{"formula": "Cs2TlGa3F12", "sg": "R-3m, rhombohedral", "xc": "ML-DFT-r2SCAN", "average electron effective mass [m0]": 1.31}
{"formula": "Tl4MoWBr13", "sg": "Cm, monoclinic", "xc": "ML-r2SCAN+U+rVV10", "average electron effective mass [m0]": 1.68}
{"formula": "Mg4BAsSe4", "sg": "Cmc21, orthorhombic", "xc": "ML-r2SCAN+rVV10", "average electron effective mass [m0]": 0.39}
{"formula": "CoSi8Pd7S24", "sg": "Pnma, orthorhombic", "xc": "ML-DFT-r2SCAN", "average electron effective mass [m0]": 3.0}
{"formula": "Rb4Ce3USe8", "sg": "R-3m", "xc": "ML-r2SCAN+rVV10", "average electron effective mass [m0]": 1.38}
{"formula": "CsC2N2I3", "sg": "P-42m, tetragonal", "xc": "ML-r2SCAN+rVV10", "average electron effective mass [m0]": 1.43}
{"formula": "K2Sn3O7", "sg": "Pnma, orthorhombic", "xc": "ML-HSE06 with spin-orbit coupling where it matters, over all directions", "average electron effective mass [m0]": 0.34}
{"formula": "Rb3Mg2HgF9", "sg": "P-3m1", "xc": "ML-DFT-r2SCAN", "average electron effective mass [m0]": 0.79}
{"formula": "Rb2Pd3Se4", "sg": "Fmmm", "xc": "ML-DFT-r2SCAN", "average electron effective mass [m0]": 0.85}
{"formula": "K2PuGeS4", "sg": "P2/m, monoclinic", "xc": "ML-r2SCAN+rVV10", "average electron effective mass [m0]": 11.0}
{"formula": "Ba3(AsO4)2", "sg": "R-3m", "xc": "ML-DFT-r2SCAN", "average electron effective mass [m0]": 0.44}
{"formula": "Nd3Fe3Sc2O12", "sg": "Ia-3d", "xc": "ML-r2SCAN+U", "average electron effective mass [m0]": 4.7}